A fitted model's guesses (not first-principles results)

Calculations on monoclinic Bi3ScO6 in P21/m (temperature: 300) with ML-r2SCAN+rVV10 yield an isotope-pure κph at T = 300 K, averaged over directions (BTE, r2SCAN) of 1.66 W/mK.

With ML-r2SCAN, we obtain for the (10-12) surface of hexagonal BTaN2 in P63/mmc a surface formation energy of 2.16 J/m2.

Calculations on a neutral Te vacancy (VTe) in triclinic HfSnMoTe6 in P1 (Te-rich) with ML-r2SCAN+rVV10 yield an E_form of 1.56 eV.

With ML-HSE06, we obtain for monoclinic SrAg6Ge3Pb2Se18 in P21/m a predicted Eg of 0.59 eV.

With ML-r2SCAN, we obtain for RbGa3P6O20 in C2221 (remark: without LO-TO splitting) a highest phonon wavenumber at q = 0 (without LO–TO splitting) of 1296 cm⁻¹.

Calculations on trigonal Ag2F(10-10) on cation-ordered rock-salt Li3NbO4(100) with ML-r2SCAN+rVV10 (remark: this method failed a lab check) yield an ideal work of separation of 1.01 J/m2.

Calculations on the InP/Sn interface grown on GaAs(001) with ML-HSE06+SOC (remark: this method failed a lab check) yield an Ec(second layer) - Ec(first layer) of 0.12 eV.

Calculations on Cd3Ti/amorphous Al2O3, with 2 interfacial O atoms per nm² with ML-r2SCAN (remark: a learned potential made the glass) yield an unrelaxed work of adhesion of 1.91 J/m2.

Calculations on Sb on Ge's site in Ge2SiO6 in C2/c with ML-HSE06 (remark: further charges may be stable) yield a (0/1−) acceptor level above the valence band of 3.67 eV.

With ML-HSE06 with spin-orbit coupling, we obtain for NaZn2GaSe4 in I-42m a predicted Eg of 2.29 eV.

With ML-PBEsol+SOC, we obtain for trigonal Sc2TiC3 in P-3m1 a bulk resistivity at room temperature of 18.0 uOhm cm.

Calculations on cubic ZnSe(111)A grown on hexagonal MoTe2(0001) with ML-r2SCAN+rVV10 with HSE06 band edges yield an Ev(film) - Ev(substrate) of 0.04 eV.